{"compound": "Al₂Rh₅Se₁₅Si₂", "space_group": "Pnnm", "method": "ML-r²SCAN+rVV10", "reflectance at 650 nm [%]": 38.2}
{"compound": "MgSc₂HfS₆ (magnesium scandium hafnium sulfide)", "space_group": "R3", "system": "temp. 300 K", "method": "ML-DFT (r2SCAN)", "phonon thermal conductivity κph in grains of size 100 nm [W/m·K]": 2.34}
{"compound": "Ag₄CaO₁₁Sr₂TeW", "space_group": "P2₁/c", "system": "(10-1) facet, from the bulk band edges", "method": "ML-DFT (r2SCAN)", "electron affinity (EA) [eV]": 3.40}
{"compound": "Y-Mg-Au compound Y₂Mg₃Au₂", "space_group": "C2/m", "method": "ML-DFT (r2SCAN)", "volume per atom [Å³ per atom]": 22.7}